Values estimated by a neural network for known or invented materials (not simulated directly).

ML-DFT (r2SCAN) run on BaYRu4As4 (space group #123) finished: formation energy per atom = -0.81 eV per atom
ML-DFT (r2SCAN) run on NaIn(CO3)2 (space group R-3) finished: formation energy per atom = -1.74 eV per atom